A machine-learned model estimated all of the following values to approximate the stated functional; they are not calculations or measurements. Some random noise has been added.

ML-estimated DFT-HSE06 | a Li interstitial paired with O substituting for Ge (Li(i)–O(Ge)) in zinc-blende Si0.5Ge0.5 (modeled as an ordered alloy) | complex binding energy (neutral pair from neutral constituents, positive means attraction) | 1.1 eV
For reference, the ML-estimated DFT-HSE06 E_bind for neutral defects (energy cost of separating the pair) for V(S)-Co(i) in 2H-MoS2 is 0.8 eV.
The work of separation (relaxed separated slabs minus the joined interface, per unit area, with the impurity on its preferred side) for Ag(111) on Ni₂B(112) (CuAl2 type) with 4.2e14 atoms/cm² of B trapped beneath the film (remark: this method has passed no lab check, and failed one on pairs that react), according to ML-estimated r2SCAN+rVV10, is 2.7 J/m².
ML-estimated DFT-HSE06 puts the pairing energy (neutral pair from neutral constituents, isolated defects minus complex) for the (Li_i + Si_O) complex in α-quartz GeO2 at 2.0 eV.
With ML-estimated DFT-r2SCAN, the bulk-to-interface transfer energy (dopant energy at the best interface site minus that in the semiconductor) for an interface between YCu₅ and Si(110) containing the Cr_i defect (remark: an idealized interface) is -2.31 eV.
ML-estimated DFT-r2SCAN | the TiSi (FeB type)/Ge(111) heterointerface hosting substitutional Zn on the Ge site (remark: an idealized interface) | bulk-to-interface segregation energy | -0.82 eV
The value we adopt for the ML-estimated DFT-HSE06 binding energy (positive if they attract) (between neutral defects) of interstitial platinum next to interstitial vanadium in diamond cubic Si is 0.9 eV.
For N at an interstitial site at the interface between Er and Si(110) (remark: an idealized interface), we find the ML-estimated DFT-r2SCAN best-site segregation energy (interface minus semiconductor interior) to be about -1.8 eV.
ML-estimated r2SCAN+rVV10 relaxed interfacial work of separation for Sb(0001) in contact with W₂B(101) (CuAl2 type) across an interface containing 13.8 atoms/nm² of H (remark: this method has passed no lab check, and failed one on pairs that react): 0.84 J/m².
